Sc4SiBi3 in P63/mmc; ML-r2SCAN meta-GGA; formation energy -0.75 eV per atom
BaAgRhF6 in P312; ML-r2SCAN meta-GGA; formation energy -2.50 eV per atom
Ho15Mn8OsPt7Si in Cm; ML-DFT (PBEsol); formation energy -0.55 eV per atom
Ti11SiO24 in C2; ML-r2SCAN+U; formation energy -3.27 eV per atom
AuAlO2 in P63/mmc; ML-r2SCAN meta-GGA; formation energy -2.07 eV per atom
Co4AlCN2 in P3; ML-r2SCAN meta-GGA; formation energy -0.04 eV per atom
Gd3Cu6Ni24Ge10 in P-4m2; ML-r2SCAN meta-GGA; formation energy -0.32 eV per atom
Sr8PtAg2N in P2/m; ML-r2SCAN meta-GGA; formation energy -0.40 eV per atom
Ca2Au7 in Cmcm; ML-r2SCAN meta-GGA; formation energy -0.56 eV per atom
copper(II) sulfate (CuSO4) in Pbcn; ML-r2SCAN meta-GGA; formation energy -1.14 eV per atom
CaPd3As2 in C2/m; ML-r2SCAN meta-GGA; formation energy -0.75 eV per atom
Sc2MoMn3 in R-3m; ML-r2SCAN meta-GGA; formation energy -0.05 eV per atom
Ti2Ni3Ir4 in C2/m; ML-r2SCAN meta-GGA; formation energy -0.51 eV per atom
Si2MoWC4 in R3m; ML-r2SCAN meta-GGA; formation energy 0.01 eV per atom
Cs2Np2O7 in Amm2; ML-r2SCAN meta-GGA; formation energy -2.83 eV per atom
Au72Si23Bi in P-6m2; ML-r2SCAN meta-GGA; formation energy 0.01 eV per atom
RaLiLaTa4S9 in P212121; ML-r2SCAN meta-GGA; formation energy -1.64 eV per atom
Th3Zr3CN5 in Cm; ML-r2SCAN meta-GGA; formation energy -1.63 eV per atom
InHf3N3 in P4/nmm; ML-r2SCAN meta-GGA; formation energy -1.54 eV per atom
NaPaO3 in R-3; ML-r2SCAN+rVV10; formation energy -3.29 eV per atom
Na5Er4Si4O16F in I-4; ML-r2SCAN meta-GGA; formation energy -3.24 eV per atom
Mg2Ge4Ga5 in Immm; ML-r2SCAN meta-GGA; formation energy 0.04 eV per atom
NbPtCuZn in F-43m; ML-r2SCAN meta-GGA; formation energy -0.34 eV per atom
SbTe4 in P4/mcc; ML-r2SCAN meta-GGA; formation energy 0.01 eV per atom